# Output of a DFT surrogate for materials that may not exist (not first-principles results)

With ML-r2SCAN+rVV10 shifted to the HSE06 gap, we obtain for orthorhombic ZnIn₂P₂Te [Pmn2₁] a η_max of an ideal 0.5 μm thick solar cell (direct transitions only) of 28.3 %.
With ML-r2SCAN+rVV10 shifted to the HSE06 gap, we obtain for monoclinic CsPaI₆ [C2/m] a η_max of an ideal 0.5 μm thick solar cell (direct transitions only) of 8.0 %.
With ML-r2SCAN shifted to the HSE06 gap, we obtain for triclinic Mg₃ZnSi₄Ag₄B₄O₂₀ [P1̄] a η_max of an ideal 0.5 μm thick solar cell (direct transitions only) of 0.0 %.
Calculations on monoclinic NaNbTiO₅ [C2/c] with ML-r2SCAN+U shifted to the HSE06 gap yield a η_max of an ideal 0.5 μm thick solar cell (direct transitions only) of 0.0 %.
Calculations on PuOS [I212121] with ML-r2SCAN shifted to the HSE06 gap yield a η_max of an ideal 0.5 μm thick solar cell (direct transitions only) of 26.0 %.
With ML-r2SCAN+U+rVV10 shifted to the HSE06 gap, we obtain for monoclinic K₂MnBr₅ [Cm] a η_max of an ideal 0.5 μm thick solar cell (direct transitions only) of 26.6 %.
With ML-r2SCAN+U shifted to the HSE06 gap, we obtain for VAg2P3O10 [P21/c] a η_max of an ideal 0.5 μm thick solar cell (direct transitions only) of 1.1 %.
Calculations on orthorhombic GdGaBiSbO₈ [Cmmm] with ML-r2SCAN shifted to the HSE06 gap yield a η_max of an ideal 0.5 μm thick solar cell (direct transitions only) of 10.0 %.
Calculations on NaTm(TiO3)2 [C2/c] with ML-r2SCAN shifted to the HSE06 gap yield a η_max of an ideal 0.5 μm thick solar cell (direct transitions only) of 0.0 %.
With ML-r2SCAN shifted to the HSE06 gap, we obtain for Li2Tb5B3N2O6F8 [P-1] a η_max of an ideal 0.5 μm thick solar cell (direct transitions only) of 0.0 %.
With ML-r2SCAN+rVV10 shifted to the HSE06 gap, we obtain for tetragonal In₇Te₁₀ [P4/mnc] a η_max of an ideal 0.5 μm thick solar cell (direct transitions only) of 25.1 %.
With ML-r2SCAN shifted to the HSE06 gap, we obtain for hexagonal BaZn(CO₃)F₂ [P6₃/m] a η_max of an ideal 0.5 μm thick solar cell (direct transitions only) of 0.0 %.